Rough figures, taken from calculations and perturbed at random

Formula & Space group & Case & Method & Remark & Result \\
\hline
GaAs & - & Ru in interstitial configuration with charge 0, zinc-blende, unpaired electrons: 2 & approximate HSE06 & The search reached its limit of time before it had tried every likely hop, so a lower path is likelier than usual & migration barrier (in all three dimensions) 0.85 eV \\
rhombohedral LaAlO3 & - & Al monovacancy as a nearest neighbour of the O vacancy & approximate HSE06 & - & transition level for -2/-3 relative to the VBM 4.31 eV \\
SiO2 & P3221 & C on O moving with a neighbouring V_O [-2], α-quartz & approximate HSE06 & The r2SCAN search in the smaller supercell gave a path whose top lies 0.4 eV above this path's highest saddle in that same cell; In r2SCAN a form with the empty site further from the guest, or the host further rearranged, lies up to 0.8 eV below the lowest compact form; The r2SCAN search in 72 sites also met a path whose top is at only about 4.2 eV; The lowest form's or the saddle's largest moves, in the smaller cell and then in HSE06, add up to over 0.8 Å, so HSE06's value is less sure & long-range migration barrier (along [0 0 1]) 4.11 eV \\
rutile SnO2 & - & nearest-neighbor pair of a Zn_Sn substitution and substitutional N on the O sublattice & approximate HSE06 & - & complex binding energy, N_O(0) + Zn_Sn(-2) → N_O–Zn_Sn(-2) 0.32 eV \\